Q: What does ML-DFT (r2SCAN) give for orthorhombic Y$_{2}$ZrN$_{3}$ [Fddd, no. 70]?
A: The modulus of elasticity is 355 GPa.

Task: estimate the ML-DFT (r2SCAN) result for hexagonal HfRh$_{3}$Zn$_{2}$ [P6/mmm, no. 191].
Answer: ρλ along the most favorable axis 8.3 ×10⁻¹⁶ Ω m²

Q: What does ML-HSE06 + spin-orbit coupling give for Ge$_{0.9375}$Si$_{0.0625}$/Ge$_{0.21875}$Si$_{0.78125}$, strained to Ge (110)?
A: The estimated energy gap of the first layer is 0.75 eV.

Task: estimate the ML-DFT (r2SCAN) result for orthorhombic La$_{6}$Mg$_{5}$Ga$_{5}$ [Cmcm, no. 63].
Answer: R(633 nm) 60.1 %